Approximate values: calculated results with some random noise added.

The value we adopt for the approximate HSE charge-state transition level (+6/+4) under the CBM of a substitutional S impurity at the O site paired with a substitutional Al impurity at the Ga site in monoclinic Ga2O3 (remark: Al_Ga–S_O(+6) can rearrange into a lower defect; Al_Ga–S_O(+6) may not be converged; the host may rearrange around Al_Ga–S_O(+4); the host may rearrange around Al_Ga–S_O(+6)) is 3.00 eV.
The E_m along [0 1 0] that approximate r²SCAN assigns to interstitial Ar (Ar_i) diffusion in θ-Al2O3 (neutral charge state) is about 0.43 eV.
Using approximate HSE, we find that the metastable charge-state transition level (0/-1) under the CBM for N on O's site next to Ti on Hf's site in HfZrO4 (Pc, an ordered alloy) is 3.1 eV.
This section concerns a substitutional Sr impurity at the Hf site paired with a substitutional Mg impurity at the Hf site in monoclinic HfO2 (remark: Mg_Hf–Sr_Hf(-4) may not be converged), whose metastable charge-state transition level (-3/-4) under the CBM in approximate HSE is 3.1 eV.
The metastable charge-state transition level (-1/-2) under the CBM for C on O's site next to Ti on Hf's site in HfO2 (Pca21), according to approximate HSE, is about 3.31 eV.
Turning to a vacancy on the O sublattice paired with a substitutional Al impurity at the Sc site in cubic O3Sc2, the approximate PBE0 charge-state transition level (0/-1) referenced to the VBM amounts to about 6.04 eV.
At the approximate r²SCAN+rVV10 with HSE06 band edges level, the electron barrier from MgBe2N2 into InAs for a film of cubic InAs (111)A on trigonal MgBe2N2 (0001) is about -4.17 eV.
Method: approximate r²SCAN (VASP, unrelaxed, cutoff ev: 420, datasets: semicore, spin orbit: False); property: dopant segregation energy referenced to the bulk; structure: In in place of Ge in the film of an a-Ti0.50(Si,Ge)0.50-on-Si0.5Ge0.5 contact (site 15 of wide sample 4, coordination 5 Ti + 2 Ge + 2 Si); value: 0.0 eV.
Modelling Ca on La's site next to Ca on La's site in rhombohedral LaAlO3 (R-3c) with approximate HSE, one finds that the E_b (energy released on pairing) for neutral pair from neutral constituents is about 0.1 eV.
We consider sample 5 of the contact of amorphous Ti0.50Si0.50 on silicon with Si replaced by B at plane 3, site 1 (4 Si neighbours), for which the approximate HSE06 (Ansatz, unrelaxed, spin: True) dopant segregation energy referenced to the bulk is -1.3 eV.
At the approximate r²SCAN level, the 2D migration barrier in the (0 0 1) plane for interstitial Pt (Pt_i) diffusion in wurtzite AlN (neutral charge state) is about 1.72 eV.
The E_m along [1 2 -1] for B migration by the interstitial mechanism in LiTaO3 (R3c, rhombohedral, charge +3), according to approximate r²SCAN, is 1.38 eV.
The approximate HSE E_b (energy released on pairing) for neutral pair from neutral constituents for a substitutional Zn impurity at the Ga site paired with a substitutional C impurity at the N site in wurtzite GaN is about 0.27 eV.
With the approximate r²SCAN functional, the E_m along [0 0 1] for vacancy-assisted diffusion of substitutional La on Zr sites in monoclinic O2Zr (5- charge state) works out to 2.81 eV.
Method: approximate r²SCAN; property: interfacial segregation energy (Ge bulk reference); structure: Mg substituting for Ge or Si at the interface between Si0.5Ge0.5 and the Ge(001) substrate (0.78 × 10¹⁴ atoms per square centimeter) (remark: the alloy is an ordered stand-in); value: 0.1 eV.
Approximate HSE | a vacancy on the O sublattice paired with a substitutional N impurity at the O site in tetragonal OSn | metastable charge-state transition level (0/-1) under the CBM | about 0.1 eV
In the approximate HSE06 + spin-orbit coupling description of the CdSe/Hg0.1875Zn0.8125Se0.125Te0.875 heterojunction, (001) orientation, at the in-plane lattice constant of GaSb, the electron barrier from CdSe into Hg0.1875Zn0.8125Se0.125Te0.875 is 0.9 eV.
